Surrogate-model predictions

* 3C-SiC, one Cl atom in place of a host C atom with the S_Si substitutional defect as its nearest neighbour: ML-predicted HSE06 binding energy of the pair in charge state +2 1.61 eV
* α-quartz GeO2 (space group P3121), S_O-H_i pair: ML-HSE06 energy gain upon S_O(+2) + H_i(+1) → S_O–H_i(+3) -1.04 eV
* monoclinic ZrO2, As_Zr-Ge_Zr complex: surrogate HSE06 neutral complex dissociation energy 0.33 eV
* hexagonal La2O3 (space group P-3m1), complex of Cd replacing a La atom and a Hf_La substitution: ML-predicted HSE06 charge-conserving binding energy for Cd_La(-3) + Hf_La(0) → Cd_La–Hf_La(-3) 0.49 eV
* cubic GaAs, iron atom occupying a gallium site next to a tellurium atom occupying an arsenic site: surrogate HSE06 (remark: shallow levels aren't counted) charge transition level (+1/0) below the conduction band minimum 1.24 eV
* Hf0.5Zr0.5O2 in hafnia's polar orthorhombic form, with Hf and Zr in alternate (001) planes, Sr on Zr's site next to a vacancy of Hf: ML-predicted HSE06 (remark: shallow levels aren't counted) transition level above valence band (0/-2) 1.5 eV
* HfO2, interstitial Ru atom, q = +4, polar orthorhombic: ML-estimated HSE06 energy barrier for diffusion (excluding formation) 3.19 eV
* bulk hexagonal BN, Ag on B's site next to Si on B's site: estimated HSE06 (remark: shallow levels aren't counted) -2/-3 charge-state transition energy above the VBM 5.07 eV
* bixbyite In2O3, one Cr atom in an interstitial position immediately neighbouring one Cu atom in place of a host In atom: ML-predicted HSE06 association energy for Cu_In(-1) + Cr_i(+3) → Cu_In–Cr_i(+2) 2.58 eV
* zinc-blende ZnS, Na on Zn's site next to interstitial C: surrogate HSE06 (remark: shallow levels aren't counted) energy of the -1/-2 transition above the valence band top 3.02 eV
* θ-Al2O3, S_O-Cl_i complex: ML-estimated HSE06 complex binding energy for total charge +1 0.81 eV
* 2H-WS<sub>2</sub> (space group P6<sub>3</sub>/mmc, no. 194), complex formed by the vanadium interstitial and the Cr interstitial: ML-HSE06 E<sub>b</sub> for neutral defects (> 0 is attractive) 1.11 eV
* wurtzite GaN (space group P63mc), C-on-N substitution immediately neighbouring a single Ti atom replacing Ga: estimated HSE06 (remark: shallow levels aren't counted) transition level below conduction band (+1/0) 3.09 eV
* wurtzite ZnO, nearest-neighbor pair of Se replacing an O atom and F at an O site: ML-HSE06 binding energy of the neutral pair 0.08 eV
* CdTe (space group F-43m), Hf substituting Cd and migrating via a Cd vacancy [0], zinc-blende: ML-estimated HSE06 migration barrier 1.38 eV
* zircon (ZrSiO4), single Hf atom replacing Si directly beside substitutional Ti on the Si site: surrogate HSE06 (remark: shallow levels aren't counted) -1/-2 level, VBM-referenced 6.08 eV